Estimates, from a fitted model

# ML-estimated c lattice parameter [Angstrom]; ML-estimated enthalpy of formation [eV per atom]; ML-estimated Debye temperature Θ_D [kelvin]; ML-estimated bulk modulus B [GPa]
GdV6Ga6 (No. 191), 5.36 -0.39 445 130
TaCuAs2 (R-3m), 13.73 -0.33 283 110
Cu0.82Ag1.23Mn0.98Sn0.99Te4 (No. 121), 12.82 -0.24 168 42
AgCo0.96Zn0.04O2.06 (P63/mmc), 18.06 -1.0 369 170
TiB1.8P0.2 (No. 191), 4.844 -1.0 1019 230
Eu3Cr2S4F4 (I4/mmm), 15.53 -2.7 309 71
Zr0.9Sc0.1O1.9174 (No. 137), 7.63 -3.8 542 190
Ca6InN5 (No. 193), 11.09 -0.9 409 79
AgMnCl3 (R-3), 18.00 -1.2 184 33
Mg3ScK3O6 (No. 176), 10.63 -2.7 514 80
LaGeB2Pt2 (No. 139), 10.46 -0.74 321 180
K2TiGe3Se9 (P63/m), 11.22 -0.78 180 22
Ho4SnSe7 (P-3m1), 10.13 -1.8 225 58
LaO0.7F0.3BiSSe (No. 129), 15.67 -1.9 219 64
FeZn (P4/nmm), 5.42 -0.04 375 120
LaHRuAl (No. 129), 9.08 -0.61 289 80